At the ML-r2SCAN level, In11Mg6SbSn9 (space group Cmmm) shows an interband ε2 at 0.5 eV of 207.
According to ML-r2SCAN, GaTe3Zr3 (space group P21/m) has an interband ε2 at 0.5 eV of 20.6.
According to ML-r2SCAN, Al4IrPdY2 (space group Amm2) has an interband ε2 at 0.5 eV of 49.
According to ML-r2SCAN, Ge4Ti9Zn9Zr6 (space group P4/m) has an interband ε2 at 0.5 eV of 58.
According to ML-r2SCAN, PrPtSn (space group Pnma) has an interband ε2 at 0.5 eV of 42.1.
At the ML-r2SCAN level, AgAuCuZn2 (space group Cmcm) shows an interband ε2 at 0.5 eV of 88.
At the ML-r2SCAN level, GaMg9O11Pu (space group P-3m1) shows an interband ε2 at 0.5 eV of 1.94.
At the ML-r2SCAN level, Mo5NbV6 (space group Cmmm) shows an interband ε2 at 0.5 eV of 78.
According to ML-r2SCAN, AgAu5Hf2ScW (space group Pmma) has an interband ε2 at 0.5 eV of 75.
At the ML-r2SCAN level, IrNbZn (space group Pnma) shows an interband ε2 at 0.5 eV of 58.
According to ML-r2SCAN+rVV10, BaCaRh (space group R-3m) has an interband ε2 at 0.5 eV of 23.3.
At the ML-r2SCAN level, Sr3Zn5 (space group P4mm) shows an interband ε2 at 0.5 eV of 79.
At the ML-r2SCAN level, AuCu7La2 (space group P-4m2) shows an interband ε2 at 0.5 eV of 99.
At the ML-r2SCAN level, CuGe2N (space group Cmcm) shows an interband ε2 at 0.5 eV of 19.8.
According to ML-r2SCAN, Cu2PdRh11Ta6Ti8 (space group C2/m) has an interband ε2 at 0.5 eV of 83.
According to ML-r2SCAN, H6Li2PdPt (space group R-3) has an interband ε2 at 0.5 eV of 21.2.